A fitted model's guesses

NiTe2/1L BiOBr | ML-r2SCAN+rVV10 | unrelaxed work of separation W_sep 0.24 J/m2
(010)-oriented La5Ru2Au2 surface (space group Cmce) | ML-r2SCAN meta-GGA | surface energy σ 0.70 J/m2
Ta(SeO3)F (space group P21/c) | ML-r2SCAN meta-GGA | predicted band gap 3.30 eV
(101)-oriented NdGeAl3 surface (space group I4mm) | ML-r2SCAN meta-GGA | surface energy σ 0.89 J/m2
Ca4Mo6C5 (space group Immm) | ML-r2SCAN, quasi-harmonic to first order | mean linear thermal expansion coefficient at room temperature from r2SCAN 7.1 ×10⁻⁶ K⁻¹
crystalline Hf3TiN4/a-Al2O3 interface, with 2 interfacial O atoms per nm² | ML-r2SCAN meta-GGA (remark: a learned potential made the glass; this method failed a lab check) | Φm,eff 3.73 eV
Cu(111)/MoC(10−11) interface | ML-r2SCAN+rVV10 (remark: this method failed a lab check) | ideal work of separation (W_sep) 3.23 J/m2
Tl2MnTeO6 (space group R3) | ML-r2SCAN+U | compression modulus 51.5 GPa
(10-11)-oriented ordered Ge0.75Si0.25O2 surface (space group P3_221) | ML-r2SCAN meta-GGA | ionisation energy 7.94 eV
SbInSe3 (space group Cc) | ML-HSE06 hybrid DFT | predicted band gap 1.72 eV
SnZn26O27 (space group F-43m) | ML-r2SCAN meta-GGA | r2SCAN electronic dielectric constant 5.12
hexagonal Re(10-10) on cubic ZrN(100) | ML-r2SCAN+rVV10 (remark: this method failed a lab check) | separation work 3.22 J/m2
Hf0.46Mg0.39Sr0.15Ox glass | ML-r2SCAN+rVV10 (remark: a learned potential made the glass) | material density 6.67 g/cm3
Ga0.4375In0.5625As/Ga0.0625Al0.9375Sb heterostructure on a (001) InAs substrate | ML-HSE06 with spin–orbit coupling (remark: this method failed a lab check) | conduction band offset (Al0.9375Ga0.0625Sb relative to In0.5625Ga0.4375As) 1.28 eV
crystalline ReRhN2/a-Al2O3 interface, with 7 interfacial O atoms per nm² | ML-r2SCAN meta-GGA (remark: a learned potential made the glass) | unrelaxed work of separation 2.38 J/m2
MnPdAl3 (space group Cmcm) | ML-r2SCAN+rVV10, quasi-harmonic to first order | mean linear thermal expansion coefficient at room temperature from r2SCAN 13.0 ×10⁻⁶ K⁻¹
amorphous Ge91Sr9 oxynitride with 12% N | ML-r2SCAN meta-GGA (remark: a learned potential made the glass) | E_form -1.98 eV per atom
Sc3As (space group Cmcm), (131) surface | ML-r2SCAN meta-GGA | work function 3.42 eV
PtSi3 (space group P-3m1) | ML-r2SCAN meta-GGA | rigidity modulus 35.7 GPa
ScNbTe (space group P2_13) | ML-r2SCAN+rVV10 | E_f -0.60 eV per atom
Zr2NiBi (space group P2_1/m), V_{Zr} migration, path: the easiest | ML-r2SCAN on a learned potential's paths | migration energy ΔEm 1.65 eV
ThSiSn4Se5S (space group P4/nmm) | ML-r2SCAN meta-GGA | resistivity ρ at 300 K 68 μΩ·cm
c-BN(110) covered by orthorhombic BaTiO3(100) | ML-r2SCAN+rVV10 with HSE06 band edges | valence band offset (BaTiO3 relative to BN) -0.88 eV
NaNb6Te8 (space group Cmmm) | ML-r2SCAN meta-GGA | rigidity modulus 36.8 GPa